A fitted model's guesses for materials that may not exist (not first-principles results):

With ML-hybrid DFT (HSE06), we obtain for Sc(SeO4)Cl (C2/m, monoclinic) an estimated band gap of 4.96 eV.
With an ML model of a dielectric-dependent hybrid + spin-orbit coupling, we obtain for the junction between PbHf0.25Zr0.75O3 and NaSbO3, strained to SrTiO3 (001) (remark: this method failed a lab check) a hole barrier from the first layer into the second of 1.70 eV.
Calculations on amorphous Ta70Ge26Ga4 oxide with ML-r2SCAN+rVV10 (remark: a learned potential made the glass) yield a formation energy of -2.68 eV/atom.
With ML-DFT (r2SCAN), we obtain for SiMn4S8 (F-43m, cubic) an estimated band gap of 0.00 eV.
With ML-DFT (r2SCAN), we obtain for the Si(110)/LaH2 interface an interface energy of 0.19 J/m².
Calculations on Cr2Rh6Pt (C2/m, monoclinic) with ML-DFT (r2SCAN) yield an estimated band gap of 0.00 eV.
Calculations on melt-quenched amorphous GaSiTeSe (atomic ratio Ga:Si:Te:Se = 6:17:28:49) with ML-r2SCAN+D3 (remark: a learned potential made the glass) yield a formation energy of -0.22 eV/atom.
Calculations on the trigonal MgBr2(0001)/cubic Si(110) heterojunction with ML-r2SCAN+rVV10 with HSE06 band edges yield a valence offset (film less substrate) of -2.69 eV.
With ML-r2SCAN with HSE06 band edges, we obtain for the C_As defect in ZnIn2SnAs4 (I-42m, tetragonal) (optimal growth conditions for forming the defect) (remark: further charges may be stable) a formation energy with Fermi level in mid gap of 2.85 eV.
With ML-r2SCAN+rVV10, we obtain for a (103)-oriented surface of Ca10Bi4O3 (I4/mmm, tetragonal) a work function of 2.77 eV.
Calculations on Sc6Ni2Si (P-62m, hexagonal) with ML-DFT (r2SCAN) yield a plasma frequency of 2.22 eV.
With ML-r2SCAN+rVV10, we obtain for an Au(111) coating on scheelite-structured CaMoO4(112) (remark: this method failed a lab check) a work of separation of 0.49 J/m².
With ML-DFT (r2SCAN), we obtain for a (001)-oriented surface of ZrSmC (P4/nmm, tetragonal) an adsorption energy of H by r2SCAN of -0.97 eV.
With ML-DFT (r2SCAN), we obtain for Zr3RbO (Cmcm) a bulk modulus of 49.9 GPa.
Calculations on ZnTl2O4 (Fd-3m, cubic) with ML-HSE06 with spin-orbit coupling where it matters yield an electron effective mass of 0.162 m_e.
Calculations on C2/c BeP2(11-1) on P63/mmc Hf2S(0001), fit 3 with ML-r2SCAN+rVV10 (remark: this method failed a lab check) yield a work of separation of 3.27 J/m².
With ML-r2SCAN+rVV10, we obtain for rhombohedral Bi4Se3(0001) grown on orthorhombic BiF3(100) (remark: this method failed a lab check) a work of separation of 0.27 J/m².
With ML-r2SCAN+rVV10, we obtain for monolayer α-In2Se3 (tetrahedral In down) on Al(100) a unrelaxed work of separation of 0.29 J/m².
Calculations on BaMg6Zn2 (P2/m) with ML-DFT (r2SCAN) yield a plasma frequency of 4.68 eV.
With ML-r2SCAN+rVV10, we obtain for rhombohedral Ni3Se2(10-11) grown on trigonal BaMg2Sb2(0001) (remark: this method failed a lab check) a work of separation of 0.92 J/m².
Calculations on bilayer ZrTeSe with ML-r2SCAN+rVV10 (remark: this method failed a lab check) yield a work of separation of 0.295 J/m².
Calculations on KRbBrO (P1) with ML-r2SCAN+rVV10 yield an electron effective mass of 0.73 m_e.
Calculations on a (110)-oriented surface of LiCd3 (Im-3m, cubic) with ML-r2SCAN+rVV10 yield a work function of 3.92 eV.
With ML-r2SCAN with HSE06 band edges, we obtain for the Ge(111)/TiRu interface (remark: this method failed a lab check) an electron barrier of 0.50 eV.